Formula  Method  Remark  Result
non-crystalline As15Se32Ge10Te22Si21  ML-r2SCAN+D3  a learned potential made the glass  estimated gap without tail states 1.51 eV
non-crystalline 65.1SiO2-16.3Al2O3-11.6TiO2-7MgO (mol%)  ML-HSE06  a learned potential made the glass  estimated gap with tail states 4.55 eV
amorphous As34Sb19Ge15Te22S10  ML-HSE06  a learned potential made the glass  estimated gap without tail states 1.42 eV
non-crystalline Si0.55Mg0.45O0.926N0.416  ML-r²SCAN  a learned potential made the glass  estimated gap with tail states 3.30 eV
amorphous Ta63Al37 oxide  ML-r²SCAN  a learned potential made the glass  estimated gap with tail states 3.70 eV
non-crystalline Si18Ge10Te72  ML-r2SCAN+D3  a learned potential made the glass  estimated gap without tail states 1.11 eV
amorphous S70Mg30 oxide  ML-r²SCAN  a learned potential made the glass  estimated gap with tail states 4.29 eV
non-crystalline Si0.65Sc0.35O1.419N0.27  ML-r²SCAN  a learned potential made the glass  estimated gap with tail states 3.46 eV
non-crystalline As22Ge24Se50Te4  ML-HSE06  a learned potential made the glass  estimated gap without tail states 1.99 eV
non-crystalline 37La2O3-63SiO2 (mol%)  ML-r²SCAN  a learned potential made the glass  estimated gap with tail states 4.50 eV
non-crystalline 57.5Al2O3-29.9SiO2-12.6TiO2 (mol%)  ML-HSE06  a learned potential made the glass  estimated gap with tail states 4.55 eV
non-crystalline Si0.55La0.33Y0.12O1.474N0.201  ML-HSE06  a learned potential made the glass  estimated gap with tail states 4.86 eV
non-crystalline 88.7Al2O3-11.3TiO2 (mol%)  ML-r²SCAN  a learned potential made the glass  estimated gap with tail states 3.25 eV
non-crystalline Ga17As6Te77  ML-HSE06  a learned potential made the glass  estimated gap without tail states 1.25 eV
non-crystalline Si24S7Se35Te34  ML-r2SCAN+D3  a learned potential made the glass  estimated gap without tail states 1.58 eV
amorphous Sr57Sb43 oxynitride with 17% N  ML-HSE06  a learned potential made the glass  estimated gap with tail states 3.23 eV
amorphous Ge21Ga18S61  ML-r2SCAN+D3  a learned potential made the glass  estimated gap without tail states 2.23 eV
amorphous Si59Sc24La17 oxynitride with 32% N  ML-HSE06  a learned potential made the glass  estimated gap with tail states 4.32 eV
non-crystalline Si0.69Sc0.2Sr0.11O0.971N0.546  ML-r²SCAN  a learned potential made the glass  estimated gap with tail states 3.24 eV
non-crystalline 98SiO2-2SrO (mol%)  ML-r²SCAN  a learned potential made the glass  estimated gap with tail states 4.98 eV
non-crystalline Ga32As17S24Te27  ML-r2SCAN+D3  a learned potential made the glass  estimated gap without tail states 1.52 eV
non-crystalline Ge10Si13Te77  ML-r2SCAN+D3  a learned potential made the glass  estimated gap without tail states 1.04 eV
non-crystalline As33Si8Se59  ML-HSE06  a learned potential made the glass  estimated gap without tail states 2.37 eV
amorphous Ti48Ge36Y16 oxide  ML-HSE06  a learned potential made the glass  estimated gap with tail states 4.35 eV